Output of a DFT surrogate for materials that may not exist (not first-principles results).

bilayer GeI2; ML-r²SCAN+rVV10 (remark: this method failed a lab check); work of separation 0.20 J/m²